Estimated by a model fitted to DFT

compound  theory  remark  result
PdAs2(100)/LaRh(001)  estimated r2SCAN+rVV10  -  interface separation energy 2.4 J/m²
SrHfO3(001) (orthorhombic perovskite type) with a Fe(110) overlayer  estimated r2SCAN+rVV10  this method failed a lab check: a work of adhesion's change between two substrates  work of interfacial separation per unit area 1.7 J/m²
Ni(001) on HfSiO4(101) (zircon structure)  estimated r2SCAN+rVV10  this method failed a lab check: a work of adhesion's change between two substrates  work of interfacial separation per unit area 1.5 J/m²
TiAl-terminated Ti3AlC(001) (antiperovskite type) with an Ir(111) overlayer  estimated r2SCAN+rVV10  this method has passed no lab check, and failed one on pairs that react  work of interfacial separation per unit area 4.8 J/m²
I41/amd TiO2(101) on Cmcm TlI(010)  estimated r2SCAN+rVV10  -  interface separation energy 0.3 J/m²
P6222 NbGe2(10-10) on Pm-3m NbRh3(110)  estimated r2SCAN+rVV10  -  interface separation energy 4.7 J/m²
Ta3B2(110)/Zr2InN(0001)  estimated r2SCAN+rVV10  -  interface separation energy 5 J/m²
Mg(0001)/TiO(201)  estimated r2SCAN+rVV10  -  interface separation energy 1.5 J/m²
Fd-3m C(110) on Pm-3m BaSnO3(110)  estimated r2SCAN+rVV10  -  interface separation energy 2.4 J/m²
HoTl(110)/AuZn(110)  estimated r2SCAN+rVV10  -  interface separation energy 2.2 J/m²
Sr3V2O8(01-12)/Sb2S3(100)  estimated r2SCAN+rVV10  -  interface separation energy 0.4 J/m²
Fd-3m ZrW2(111) on I4/mcm Hf2Si(001)  estimated r2SCAN+rVV10  -  interface separation energy 4.9 J/m²
F-43m NiMnSb(100) on Fm-3m BaSe(100)  estimated r2SCAN+rVV10  this method failed a lab check: work of separation  interface separation energy 1 J/m²
cubic La(100)/SiTe2(01-11)  estimated r2SCAN+rVV10  -  interface separation energy 2.8 J/m²
NiPS3(001)/AgScO2(0001)  estimated r2SCAN+rVV10  -  interface separation energy 1 J/m²
TiTe2(0001)/DyCl3(021)  estimated r2SCAN+rVV10  this method failed a lab check: work of separation  interface separation energy 0.1 J/m²
CuAu3(100)/BaHBr(001)  estimated r2SCAN+rVV10  this method failed a lab check: work of separation  interface separation energy 0.6 J/m²
Mg3P2O8(011)/HfSiO4(110)  estimated r2SCAN+rVV10  -  interface separation energy 1.1 J/m²
Pnma LaBO3(100) on P-3m1 HfSe2(0001)  estimated r2SCAN+rVV10  -  interface separation energy 0.4 J/m²
BaNb4O6(001)/LiO(10-10)  estimated r2SCAN+rVV10  this method failed a lab check: work of separation  interface separation energy 1 J/m²
I4/mcm Ir3Si(101) on Pna21 BeSiN2(010)  estimated r2SCAN+rVV10  this method failed a lab check: work of separation  interface separation energy 2.8 J/m²
Pb(100)/YNi2(111)  estimated r2SCAN+rVV10  -  interface separation energy 2.3 J/m²
BiTi8O7(010)/Ti(0001)  estimated r2SCAN+rVV10  -  interface separation energy 3.3 J/m²
PbF2(111) (fluorite type) with a Ce(111) overlayer  estimated r2SCAN+rVV10  this method failed a lab check: a work of adhesion's change between two substrates  work of interfacial separation per unit area 1.7 J/m²
LiH(100)/SnO(001)  estimated r2SCAN+rVV10  -  interface separation energy 0.2 J/m²
Nb3Si2(100)/Os(0001)  estimated r2SCAN+rVV10  -  interface separation energy 4.5 J/m²
I4/mmm MoSi2(001) on P-3m1 BaMg2Bi2(10-11)  estimated r2SCAN+rVV10  this method failed a lab check: work of separation  interface separation energy 1 J/m²
Nb2Se(001)/Y4C5(110)  estimated r2SCAN+rVV10  -  interface separation energy 1.5 J/m²
MoSi-terminated Mo3Si(001) (A15 type) with a Re(0001) overlayer  estimated r2SCAN+rVV10  this method has passed no lab check, and failed one on pairs that react  work of interfacial separation per unit area 4.9 J/m²
AlP(100)/BeS(100)  estimated r2SCAN+rVV10  -  interface separation energy 1.5 J/m²
Zr(0001)/ScVO4(110)  estimated r2SCAN+rVV10  this method failed a lab check: work of separation  interface separation energy 3 J/m²
F-43m InP(110) on I-42d ZnGeAs2(101)  estimated r2SCAN+rVV10  -  interface separation energy 0.9 J/m²